| Formula | Space group | Case | Method | Remark | Result |
|---|---|---|---|---|---|
| C9H13ClO3 | P-1, triclinic | - | ML-r2SCAN+rVV10 | - | conduction-band effective mass 8 m_0 |
| amorphous SiO2/HfO2 with a mixed-oxide dipole layer (50% Po, 50% Sc) | - | - | ML-r2SCAN meta-GGA | a learned potential made the glass; this method failed a lab check; the HfO2 is largely crystalline | threshold voltage shift -0.68 V |
| LaMg2Co9 | R-3m, rhombohedral | - | ML-r2SCAN meta-GGA | - | estimated bandgap energy 0.0 eV |
| zincblende CaTe | - | Ca_i migration, ion charge: 2, path: the easiest | ML-r2SCAN+rVV10 on a learned potential's paths | - | migration barrier 0.6 eV |
| CsGaFe2Br8 | R-3, rhombohedral | - | ML-r2SCAN+rVV10 | - | mh* 12 m_0 |
| C4H7NO4 | P21, monoclinic | - | ML-r2SCAN+rVV10 | - | mh* 7 m_0 |
| Pd | - | dilute Fe dopant | ML-r2SCAN meta-GGA | - | enthalpy of dissolution of the solute from its elemental form -0.8 eV |
| Fr2CuF8 | C2/m | - | ML-r2SCAN meta-GGA | - | mh* 12 m_0 |
| NiAs2 on InGaAs2 (110) | - | - | ML-r2SCAN meta-GGA | - | areal energy density of the interface 0.9 J m-2 |
| (104)-oriented CsNpF8 surface | P4/nmm, tetragonal | from the bulk band edges | ML-r2SCAN meta-GGA | - | E_vac − E_VBM 9.1 eV |
| Si14H18Br2N2O2 | P-1, triclinic | - | ML-r2SCAN+rVV10 | - | shear elastic modulus 6 GPa |
| RaCuP2O7 | P-1, triclinic | - | ML-r2SCAN+U | without LO-TO splitting | highest-frequency Γ mode without LO–TO splitting 1193 cm⁻¹ |
| Y5Si3 on GaN (10-10) | - | - | ML-r2SCAN meta-GGA | - | areal energy density of the interface 0.0 J m-2 |
| GaN channel with an amorphous Al0.8Zr0.2Se1.37N0.15 dielectric | - | - | ML-r2SCAN with hybrid band edges | a learned potential made the glass; this method failed a lab check | conduction-edge offset (insulator relative to the semiconductor) 1.3 eV |
| NbC (100)/rhombohedral AgAlS2 (11-20) interface | - | - | ML-r2SCAN+rVV10 with HSE06 band edges | this method failed a lab check | electron Schottky barrier 0.8 eV |
| Cu (111) on a baddeleyite-type ZrO2 (111) substrate | - | - | ML-r2SCAN+rVV10 | this method failed a lab check | work of separation (WoS) 1.0 J m-2 |